Properties predicted by machine learning for known or invented materials

ML-r2SCAN run on MnCu3Zn2 (space group P4/mmm) finished: V/N = 12.7 Å^3/atom
ML-HSEsol run on CsAuS (space group Ccc2) finished: V/N = 33.1 Å^3/atom
ML-r2SCAN run on Zn2Fe6Rh6Au (space group R-3m) finished: V/N = 13.6 Å^3/atom
ML-r2SCAN run on TiVHg (space group Aem2) finished: V/N = 17.2 Å^3/atom